Surrogate-model predictions

When Cmcm V2B3(111) on Im-3m Mo(100) is calculated with ML-predicted r2SCAN+rVV10, the work of separation is 4.7 J/m². When Pnma PdGe(111) on P-3m1 HfTe2(0001) is calculated with ML-predicted r2SCAN+rVV10, the work of separation is 0.9 J/m². We ran ML-predicted r2SCAN+rVV10 on a Ta2N(10-10) [P-31m]/Mo2C(010) [Pbcn] stack and found that its work of separation is 7 J/m². When a MoO2(100) [P4_2/mnm]/Mo3Si(110) [Pm-3n] stack is calculated with ML-predicted r2SCAN+rVV10, the work of separation is 3 J/m². When a CuSe2(010) [Pnnm]/Ta(100) [Im-3m] stack is calculated with ML-predicted r2SCAN+rVV10, the work of separation is 4.1 J/m². We ran ML-predicted r2SCAN+rVV10 on a Ti3AlC(100) [Pm-3m]/Pt2Si3(10-10) [P6_3/mmc] stack and found that its work of separation is 2.9 J/m². We ran ML-predicted r2SCAN+rVV10 on the Ru(0001)–W5Si3(101) (W5Si3 type) interface (remark: this method has passed no lab check, and failed one on pairs that react) and found that its work of separation is 5.4 J/m². When a Ti4O5(001) [I4/m]/VN(100) [Fm-3m] stack is calculated with ML-predicted r2SCAN+rVV10, the work of separation is 2.8 J/m². We ran ML-predicted r2SCAN+rVV10 on R-3m NaYS2(10-14) on Pnma SrZrO3(101) and found that its work of separation is 1.7 J/m². We ran ML-predicted r2SCAN+rVV10 on I41/amd Sn(101) on P6/mmm ZrB2(10-11) and found that its work of separation is 2.1 J/m². We ran ML-predicted r2SCAN+rVV10 on a Gd3GaO6(110) [Cmc2_1]/ZnTiO3(10-14) [R-3] stack and found that its work of separation is 1.4 J/m². We ran ML-predicted r2SCAN+rVV10 on a WO3(001) [P4/nmm]/ZnGeN2(010) [Pna2_1] stack and found that its work of separation is 0.9 J/m².